Properties predicted by machine learning for known or invented materials (not calculations)

* amorphous Sb11Al8S46Se35: ML-r2SCAN+D3 (remark: a learned potential made the glass) formation energy per atom -0.13 eV atom⁻¹
* TiSbCO5 (C2/m): ML-r2SCAN+U E_form -1.98 eV atom⁻¹
* Ge6SnB2 (Immm): ML-r²SCAN estimated bandgap 0.00 eV
* single-layer WS2/VS2: ML-r2SCAN+rVV10 with HSE06 band edges (remark: this method failed a lab check) Schottky barrier height for electrons 1.66 eV
* MgIn2Se4 (I-4): ML-r2SCAN+rVV10 valence-band hole effective mass 1.05 m_0
* film of largely disordered SrW on amorphous HfSiO4, with 2 interfacial O atoms per nm²: ML-r²SCAN (remark: a learned potential made the glass) work per unit area to separate the interface without relaxation 2.64 J/m^2
* Ba3ScB9O18 (P63/m), Ba–Sc antisite pair, charge: 0: ML-r²SCAN defect formation energy E_form of a closely spaced antisite pair 3.35 eV
* Cs4NaVWO4F8 (Pmm2), (110)-oriented surface: ML-r2SCAN+rVV10 surface energy γ 0.34 J/m^2
* Pd impurity in Ir at T = 850 K: ML-r²SCAN grain-boundary segregation free energy ΔG_seg -0.33 eV
* Ta2Rh (Fd-3m): ML-r2SCAN, quasi-harmonic to first order mean linear thermal expansion coefficient at room temperature from r2SCAN 6.0 ×10⁻⁶ K⁻¹
* bilayer NaTi2O4(OH): ML-r2SCAN+rVV10 (remark: this method failed a lab check) energy per unit area required to separate the layers 0.502 J/m^2
* Ti5Ga2Si2 (Cmce): ML-r²SCAN unscreened plasma frequency 2.32 eV
* ZnS(001) covered by ScAl3: ML-r²SCAN interfacial energy -0.03 J/m^2
* Zn5In14Si15Ag4W9 (Cm): ML-r²SCAN E_form -0.01 eV atom⁻¹
* β-Al0.75In0.25GaO3/β-Al1.5In0.25Ga0.25O3 on β-Ga2O3(001): an ML model of a dielectric-dependent hybrid with spin–orbit coupling (remark: this method failed a lab check) conduction-band edge of β-Al1.5In0.25Ga0.25O3 above that of β-Al0.75In0.25GaO3 0.43 eV
* InSbO3 (P41), (102)-oriented surface, from the bulk band edges: ML-HSE valence band maximum below the vacuum level 6.64 eV